ML-r2SCAN+rVV10 with HSE06 band edges predicts that the Ag(100)/monolayer WSSe (Se side down) junction (remark: this method failed a lab check) has an electron barrier of 0.76 eV.
ML-r²SCAN gives SiO2/HfO2 (amorphous, oxide dipole layer with U/Sc = 75/25) (remark: a learned potential made the glass; this method failed a lab check; the HfO2 is largely crystalline) a threshold shift of -0.176 V.
ML-r²SCAN gives the Au3RhMg2 (10-11) surface (R-3m, rhombohedral) a surface energy of 1.14 J/m2.
ML-r²SCAN gives Ni2LaBaSb2 (P-3m1, trigonal) a plasma frequency of 2.90 eV.
ML-DD-r2SCANH with spin-orbit coupling predicts that SbAs2O7 (P21/c, monoclinic) has an estimated band gap of 5.58 eV.
ML-HSE06 gives CdCu2AsTe4 (P21/c, monoclinic) an estimated band gap of 0.07 eV.
ML-r²SCAN gives a solid solution of antimony in copper at a temperature of 650 K a free energy of segregation to grain boundaries of -0.72 eV.
ML-r2SCAN+rVV10 with HSE06 band edges predicts that the interface between In(101) and MgF2(110) has an electron barrier of 2.33 eV.
ML-r2SCAN+U+rVV10 gives MgS2O8 (C2/m, monoclinic) (remark: without LO-TO splitting) a top optical phonon of 1402 cm-1.
ML-r2SCAN+rVV10 with HSE06 band edges gives monolayer GeSe on Cu(111) (remark: this method failed a lab check) an electron barrier of 0.93 eV.
ML-r2SCAN+rVV10 predicts that InAcTeSe (I-4m2, tetragonal) has a mean lattice thermal conductivity with one isotope of each element at 300 K by the Boltzmann equation in r2SCAN of 1.01 W/(m K).
ML-r²SCAN gives amorphous Si14.1Sc11.5Y11.5O62.8 (remark: a learned potential made the glass) a formation energy of -3.44 eV/atom.